Throughout this document, values are a machine-learned model's estimates of what the named functional would produce, not calculations or measurements. Some random noise has been added.

Using ML-predicted r2SCAN, we find that the segregation energy for S on the Si sublattice at the plane of contact between Zn and Si(110) (remark: an idealized interface) is -2.1 eV.
In ML-predicted r2SCAN, the interface segregation energy (referenced to the dopant inside the semiconductor, negative if the best interface site attracts it) associated with a single Ag interstitial at the boundary between Si(111) and a film of Ru (hcp) (remark: an idealized interface) is -2.2 eV.
At the ML-predicted r2SCAN level, the segregation energy (final minus initial energy as the dopant leaves the semiconductor interior for the best interface site) for the Ag3Sb/Si(111) interface with the Pt_i defect (remark: an idealized interface) is -1.2 eV.
In the ML-predicted r2SCAN description of the Ti2AlN (MAX phase)/Si(110) heterointerface hosting Sc at an interstitial site (remark: an idealized interface), the segregation energy per dopant atom is about -2.75 eV.
With the ML-predicted r2SCAN functional, the best-site segregation energy for substitutional Se at the buried interface of amorphous Ta0.8Zr0.2O2.4-covered SiGe3(001) (remark: an idealized interface; a learned potential made the glass) works out to -1.81 eV.
The ML-predicted r2SCAN result for the segregation energy (final minus initial energy as the dopant leaves the semiconductor interior for the best interface site) of a single Fe interstitial in the interfacial region of BaSi6/Si(001) (remark: an idealized interface) is -0.60 eV.
The ML-predicted r2SCAN best-site segregation energy for the amorphous SiO2/Ge(001) heterointerface hosting a single W interstitial (remark: an idealized interface; a learned potential made the glass) is -0.1 eV.
What does ML-predicted r2SCAN give for the dopant segregation energy (best interface site relative to the semiconductor interior, negative if the interface is preferred) of one Ni atom in an interstitial position at the interface between Pt2Si (ThH2 type) and SiGe(110) (remark: an idealized interface)? about -1.7 eV.
The ML-predicted r2SCAN result for the dopant segregation energy (positive if the dopant prefers the semiconductor interior to every interface site) of substitutional Ga at the plane of contact between LaSi2 and SiGe(110) (remark: an idealized interface) is about -0.4 eV.
Here the interfacial segregation energy for an extra C atom between lattice sites at the junction of IrSn2 and Ge(110) (remark: an idealized interface) is given by ML-predicted r2SCAN as -1.68 eV.
As for B substituting for Ge at the plane of contact between Cu and Ge(110) (remark: an idealized interface), the dopant segregation energy with ML-predicted r2SCAN comes out at -0.3 eV.
Estimated dopant segregation energy for a single Fe interstitial at the interface between ScIn3 and Si(001) (remark: an idealized interface) (ML-predicted r2SCAN): about -2.3 eV.
ML-predicted r2SCAN predicts the segregation energy (minimum dopant energy over interface sites minus its energy within the semiconductor) for Se on the Si sublattice located at the Si(110)/Ti (hcp) boundary (remark: an idealized interface) to be -2.3 eV.
Within the ML-predicted r2SCAN approximation, the minimum segregation energy (interface minus semiconductor interior, at the most favourable site) for a substitutional Sb atom at the Si(111) face beneath a layer of V3Ge (remark: an idealized interface) takes the value -0.21 eV.
For Mn at an interstitial site at the plane of contact between GdSi2 (ThSi2 type) and Ge(111) (remark: an idealized interface), we find the ML-predicted r2SCAN segregation energy to be -3.7 eV.
Applied to Mg occupying one Si site at the buried interface of Y3Ge5-covered Si(111) (remark: an idealized interface), ML-predicted r2SCAN gives the best-site segregation energy as about -1.7 eV.
